# Values estimated by a neural network for materials that may not exist (not calculations)

Within ML-r2SCAN with HSE06 band edges, the point defect H_i in sulvanite-type copper vanadium selenide (in the growth that favours it most) (remark: further charges may be stable) is found to have a defect formation energy of the 0 charge state for EF at the valence band edge of 1.87 eV.
The point defect H_i in tetragonal AgCd2InSe4 (silver cadmium indium selenide) [I-42m, no. 121] (in the growth that favours it most) was studied in ML-r2SCAN+rVV10 with HSE06 band edges (remark: further charges may be stable), where its defect formation energy of the 0 charge state for EF at the valence band edge equals 1.86 eV.
Interstitial O in MnSnO3 [R-3] (in the growth that favours it most) was studied in ML-r2SCAN with HSE06 band edges (remark: further charges may be stable), where its defect formation energy of the 0 charge state for EF at the valence band edge equals 2.76 eV.
Within ML-r2SCAN with HSE06 band edges, the point defect N_Y in orthorhombic Y2InN3 (yttrium indium nitride) [Imm2, no. 44] (in the growth that favours it most) (remark: further charges may be stable) is found to have a defect formation energy of the 0 charge state for EF at the valence band edge of 6.27 eV.
Within ML-r2SCAN+rVV10 with HSE06 band edges, N on Te's site in InTe [C2/m] (in the growth that favours it most) (remark: further charges may be stable) is found to have a defect formation energy of the 0 charge state for EF at the valence band edge of 3.01 eV.
Within ML-r2SCAN with HSE06 band edges, the point defect Al_S in monoclinic Ag3AlB2S6 [Cm, no. 8] (in the growth that favours it most) (remark: further charges may be stable) is found to have a defect formation energy of the 0 charge state for EF at the valence band edge of 4.81 eV.
Within ML-r2SCAN with HSE06 band edges, the point defect Al_Hf in orthorhombic hafnium(IV) oxide (HfO2) [Pbca, no. 61] (in the growth that favours it most) (remark: further charges may be stable) is found to have a defect formation energy of the 0 charge state for EF at the valence band edge of 3.00 eV.
The point defect Bi_Ca in hexagonal Ca4CeZr3O12 (calcium cerium zirconium oxide) [P-62c, no. 190] (in the growth that favours it most) was studied in ML-r2SCAN with HSE06 band edges (remark: further charges may be stable), where its defect formation energy of the 0 charge state for EF at the valence band edge equals 0.50 eV.
The point defect Cl_O in orthorhombic zinc orthosilicate (Zn2SiO4) [Pnma, no. 62] (in the growth that favours it most) was studied in ML-r2SCAN with HSE06 band edges (remark: further charges may be stable), where its defect formation energy of the 0 charge state for EF at the valence band edge equals 2.96 eV.
The point defect Al_Zn in triclinic Cu2S3SeSnZn [P1, no. 1] (in the growth that favours it most) was studied in ML-r2SCAN with HSE06 band edges (remark: further charges may be stable), where its defect formation energy of the 0 charge state for EF at the valence band edge equals 1.05 eV.
The point defect S_Y in orthorhombic CsY5S8 (cesium yttrium sulfide) [Fmm2, no. 42] (in the growth that favours it most) was studied in ML-r2SCAN with HSE06 band edges (remark: further charges may be stable), where its defect formation energy of the 0 charge state for EF at the valence band edge equals 2.38 eV.
Within ML-r2SCAN+rVV10 with HSE06 band edges, the point defect Y_Hg in tetragonal ordered Cd0.5Hg0.5S [P-4m2, no. 115] (in the growth that favours it most) (remark: further charges may be stable) is found to have a defect formation energy of the 0 charge state for EF at the valence band edge of 1.10 eV.
Within ML-r2SCAN with HSE06 band edges, the point defect Sn_Si in orthorhombic ordered AgSn0.5Si0.5S2 [Pmn21, no. 31] (in the growth that favours it most) (remark: further charges may be stable) is found to have a defect formation energy of the 0 charge state for EF at the valence band edge of 0.67 eV.
Within ML-r2SCAN with HSE06 band edges, the point defect Cl_Se in monoclinic SrAgScSe3 (strontium silver scandium selenide) [P21/m, no. 11] (in the growth that favours it most) (remark: further charges may be stable) is found to have a defect formation energy of the 0 charge state for EF at the valence band edge of 1.68 eV.
Within ML-r2SCAN+rVV10 with HSE06 band edges, Mo on As's site in Sr3Si2As4 [C2/c] (in the growth that favours it most) (remark: further charges may be stable) is found to have a defect formation energy of the 0 charge state for EF at the valence band edge of 2.94 eV.
Within ML-r2SCAN+rVV10 with HSE06 band edges, the point defect H_i in monoclinic InSe3Si [C2/m, no. 12] (in the growth that favours it most) (remark: further charges may be stable) is found to have a defect formation energy of the 0 charge state for EF at the valence band edge of 1.74 eV.
The point defect Sb_Sn in monoclinic Ag2CdS3SeSn [Cm, no. 8] (in the growth that favours it most) was studied in ML-r2SCAN+rVV10 with HSE06 band edges (remark: further charges may be stable), where its defect formation energy of the 0 charge state for EF at the valence band edge equals 0.94 eV.
Within ML-r2SCAN+rVV10 with HSE06 band edges, the point defect Sb_i in tetragonal ordered Ga0.75Al0.25Sb [I-42m, no. 121] (in the growth that favours it most) (remark: further charges may be stable) is found to have a defect formation energy of the 0 charge state for EF at the valence band edge of 3.38 eV.
The point defect V_Pt in cubic dipotassium hexachloroplatinate (K2PtCl6) [Fm-3m, no. 225] (in the growth that favours it most) was studied in ML-r2SCAN+rVV10 with HSE06 band edges (remark: further charges may be stable), where its defect formation energy of the 0 charge state for EF at the valence band edge equals 5.37 eV.
Within ML-r2SCAN with HSE06 band edges, the point defect Sn_Si in tetragonal ordered Sn0.5Si0.5O2 [I41md, no. 109] (in the growth that favours it most) (remark: further charges may be stable) is found to have a defect formation energy of the 0 charge state for EF at the valence band edge of 0.15 eV.
F on O's site in CoGeTeO6 [P21212] (in the growth that favours it most) was studied in ML-r2SCAN+rVV10 with HSE06 band edges (remark: further charges may be stable), where its defect formation energy of the 0 charge state for EF at the valence band edge equals 1.47 eV.
The point defect Si_Hf in triclinic ordered Hf0.25Zr0.75O2 [P1, no. 1] (in the growth that favours it most) was studied in ML-r2SCAN with HSE06 band edges (remark: further charges may be stable), where its defect formation energy of the 0 charge state for EF at the valence band edge equals 2.27 eV.
The point defect F_O in trigonal Al3Ge2O14SbSr3 [P321, no. 150] (in the growth that favours it most) was studied in ML-r2SCAN with HSE06 band edges (remark: further charges may be stable), where its defect formation energy of the 0 charge state for EF at the valence band edge equals 2.24 eV.
Within ML-r2SCAN with HSE06 band edges, the point defect V_N in tetragonal MgGa2TiN4 (magnesium gallium titanium nitride) [I-42m, no. 121] (in the growth that favours it most) (remark: further charges may be stable) is found to have a defect formation energy of the 0 charge state for EF at the valence band edge of 2.64 eV.